Machine-learning estimates, not calculations

According to ML-predicted r²SCAN+rVV10, Fm-3m TaC(100) on Pm-3m RbCaF3(100) (remark: this method failed a lab check: work of separation) has an interfacial work of separation of 1.1 J/m2.
According to ML-predicted r²SCAN+rVV10, R-3m KLaO2(0001) on R-3m Th3N4(0001) has an interfacial work of separation of 0.27 J/m2.
According to ML-predicted r²SCAN+rVV10, YAg(111) [Pm-3m] covered by Ti3SiC2(0001) [P63/mmc] has an interfacial work of separation of 3.08 J/m2.
At the ML-predicted r²SCAN+rVV10 level, La(111) deposited on MgF2(100) (rutile type) (remark: this method failed a lab check: a work of adhesion's change between two substrates) shows an interfacial work of separation of 0.57 J/m2.
According to ML-predicted r²SCAN+rVV10, Sr(001) on PtSi(011) (MnP structure) (remark: this method has passed no lab check, and failed one on pairs that react) has an interfacial work of separation of 2.19 J/m2.
At the ML-predicted r²SCAN+rVV10 level, BN(0001) [P63/mmc] covered by Nb(111) [Im-3m] (remark: this method failed a lab check: work of separation) shows an interfacial work of separation of 0.57 J/m2.
At the ML-predicted r²SCAN+rVV10 level, OsP2(101) [Pnnm] covered by YB2(11-20) [P6/mmm] (remark: this method failed a lab check: work of separation) shows an interfacial work of separation of 3.21 J/m2.
According to ML-predicted r²SCAN+rVV10, Pm-3n Mo3Ge(110) on Pnma LaYO3(100) (remark: this method failed a lab check: work of separation) has an interfacial work of separation of 2.27 J/m2.
At the ML-predicted r²SCAN+rVV10 level, Si2CN4(100) [Aea2] covered by ThRh3(110) [Pm-3m] (remark: this method failed a lab check: work of separation) shows an interfacial work of separation of 2.12 J/m2.
According to ML-predicted r²SCAN+rVV10, I41/a HfGeO4(001) on P-3m1 SrZn2P2(0001) has an interfacial work of separation of 0.91 J/m2.
According to ML-predicted r²SCAN+rVV10, CoB(110) [Pnma] covered by Pt(100) [Fm-3m] has an interfacial work of separation of 4.63 J/m2.
At the ML-predicted r²SCAN+rVV10 level, Rb2P3(111) [Fmmm] covered by GaN(100) [F-43m] shows an interfacial work of separation of 1.18 J/m2.
At the ML-predicted r²SCAN+rVV10 level, V3B2(100) [P4/mbm] covered by Au(111) [Fm-3m] shows an interfacial work of separation of 3.57 J/m2.
At the ML-predicted r²SCAN+rVV10 level, Na(100) [Im-3m] covered by Ti2C(100) [Fd-3m] shows an interfacial work of separation of 0.89 J/m2.
At the ML-predicted r²SCAN+rVV10 level, MgAs4(100) [P41212] covered by ThOS(001) [P4/nmm] shows an interfacial work of separation of 0.28 J/m2.
According to ML-predicted r²SCAN+rVV10, P6222 NbSi2(10-10) on P42/mnm Bi2MgO6(100) (remark: this method failed a lab check: work of separation) has an interfacial work of separation of 4.59 J/m2.
At the ML-predicted r²SCAN+rVV10 level, ZnS(10-10) [P63mc] covered by VTc(111) [Pm-3m] (remark: this method failed a lab check: work of separation) shows an interfacial work of separation of 2.05 J/m2.
According to ML-predicted r²SCAN+rVV10, BaF2(111) [Fm-3m] covered by Ba4As2O(001) [I4/mmm] has an interfacial work of separation of 0.35 J/m2.
According to ML-predicted r²SCAN+rVV10, Fd-3m PrMg2(111) on Fd-3m LaRu2(111) has an interfacial work of separation of 2.49 J/m2.
According to ML-predicted r²SCAN+rVV10, P21 HfZrO4(102) [ferroelectric hafnia (210)] on P63/mmc K3P(10-10) has an interfacial work of separation of 1.03 J/m2.
According to ML-predicted r²SCAN+rVV10, LiPd(10-11) [P-6m2] covered by Pt(111) [Fm-3m] has an interfacial work of separation of 3.48 J/m2.
At the ML-predicted r²SCAN+rVV10 level, TbTe(100) [Fm-3m] covered by YH2(111) [Fm-3m] shows an interfacial work of separation of 0.96 J/m2.
According to ML-predicted r²SCAN+rVV10, ScNiSb(110) [F-43m] covered by CoSn2(101) [I4/mcm] (remark: this method failed a lab check: work of separation) has an interfacial work of separation of 1.98 J/m2.
According to ML-predicted r²SCAN+rVV10, InSb(110) [F-43m] covered by ZrOS(110) [P213] has an interfacial work of separation of 0.53 J/m2.